Machine-learning estimates for materials that may not exist (not first-principles results).

When SrNi2Ge2 (I4/mmm) is calculated with ML-r2SCAN, the room-temperature resistivity is 30.3 μΩ cm.

We ran ML-r2SCAN on the Ga-W compound GaW₃ (Fm-3m, No. 225) and found that its room-temperature resistivity is 15.8 μΩ cm.

We ran ML-r2SCAN on the Cu-Ti-In compound Cu₂TiIn (Fm-3m, No. 225) and found that its room-temperature resistivity is 18.6 μΩ cm.

When VOs₃B₈ (vanadium osmium boride) (P6₃/mmc, No. 194) is calculated with ML-PBEsol, the room-temperature resistivity is 9.3 μΩ cm.

When Tl₆IO₁₂ (R-3, No. 148) is calculated with ML-r2SCAN, the room-temperature resistivity is 23.0 μΩ cm.

We ran ML-r2SCAN on ZrSb₂Pt₁₇ (Pmma, No. 51) and found that its room-temperature resistivity is 44.0 μΩ cm.

We ran ML-r2SCAN on La₃InN (lanthanum indium nitride) (Pm-3m, No. 221) and found that its room-temperature resistivity is 37.3 μΩ cm.

We ran ML-r2SCAN on the In-Sn compound In₇Sn (Fm-3m, No. 225) and found that its room-temperature resistivity is 14.6 μΩ cm.

When Y₂TiN₃ (yttrium titanium nitride) (P-3m1, No. 164) is calculated with ML-PBEsol + spin-orbit coupling, the room-temperature resistivity is 40.1 μΩ cm.

We ran ML-r2SCAN on NiTa₂₄S₄₉ (nickel tantalum sulfide) (Cm, No. 8) and found that its room-temperature resistivity is 208 μΩ cm.

When the Er-Nb-Ga-Mo compound ErNb₅Ga₄Mo₂ (Cmcm, No. 63) is calculated with ML-r2SCAN, the room-temperature resistivity is 65 μΩ cm.

When Y2Ni4AlGe3 (P42/mcm) is calculated with ML-r2SCAN, the room-temperature resistivity is 23.0 μΩ cm.

When Mn₃VS₆ (manganese vanadium sulfide) (R3, No. 146) is calculated with ML-r2SCAN, the room-temperature resistivity is 123 μΩ cm.

When Gd3Pt6Ga2 (Im-3m) is calculated with ML-PBEsol, the room-temperature resistivity is 71 μΩ cm.

We ran ML-PBEsol on MnCoSi (manganese cobalt silicide) (P-3m1, No. 164) and found that its room-temperature resistivity is 35.2 μΩ cm.

We ran ML-PBEsol on YSb₂Pd₂Rh₂ (C222₁, No. 20) and found that its room-temperature resistivity is 46.0 μΩ cm.

When the Hf-Zr-Ti compound Hf₂Zr₂Ti (Cmcm, No. 63) is calculated with ML-PBEsol, the room-temperature resistivity is 68 μΩ cm.

We ran ML-PBEsol on the Co-Cu compound Co₃Cu (Pmmm, No. 47) and found that its room-temperature resistivity is 3.11 μΩ cm.

When TiAl₂As (titanium aluminum arsenide) (Cmc2₁, No. 36) is calculated with ML-r2SCAN, the room-temperature resistivity is 38.1 μΩ cm.

When the Hf-Ni-Al compound HfNiAl (P-6m2, No. 187) is calculated with ML-PBEsol + spin-orbit coupling, the room-temperature resistivity is 32.6 μΩ cm.

We ran ML-r2SCAN on Ti2Ge (I4/mcm) and found that its room-temperature resistivity is 29.0 μΩ cm.

When Zr₃Zn₃N (zirconium zinc nitride) (Fd-3m, No. 227) is calculated with ML-r2SCAN, the room-temperature resistivity is 141 μΩ cm.

When GeAg₂Al₃ (P6/mmm, No. 191) is calculated with ML-r2SCAN, the room-temperature resistivity is 10.5 μΩ cm.

We ran ML-r2SCAN on VSiTe (P4/nmm, No. 129) and found that its room-temperature resistivity is 41.4 μΩ cm.

When the Fr-In-Bi compound Fr₃In₄Bi₄ (Immm, No. 71) is calculated with ML-r2SCAN, the room-temperature resistivity is 113 μΩ cm.

When Mn3Co4Zn (I4/mmm) is calculated with ML-PBEsol, the room-temperature resistivity is 39.1 μΩ cm.

When Y₄Cd₂Sb₄Mo₂As₃ (P6₃mc, No. 186) is calculated with ML-r2SCAN, the room-temperature resistivity is 107 μΩ cm.

We ran ML-r2SCAN on La₄Sb₂N (I4/mmm, No. 139) and found that its room-temperature resistivity is 94 μΩ cm.

When La₃C₂ (lanthanum carbide) (P-3m1, No. 164) is calculated with ML-r2SCAN, the room-temperature resistivity is 97 μΩ cm.

We ran ML-PBEsol + spin-orbit coupling on HfSi4 (P4/mcc) and found that its room-temperature resistivity is 22.1 μΩ cm.

We ran ML-r2SCAN on TbAl₂C₂ (terbium aluminum carbide) (P-3m1, No. 164) and found that its room-temperature resistivity is 17.0 μΩ cm.

When CaMnFeGe₂ (calcium manganese iron germanide) (P4/nmm, No. 129) is calculated with ML-r2SCAN, the room-temperature resistivity is 73 μΩ cm.